ML-r2SCAN predicts that tetragonal C20H36N2O4 (P-42m, No. 111) (remark: without LO-TO splitting) has a highest-frequency Γ mode without LO–TO splitting of 3204 cm⁻¹.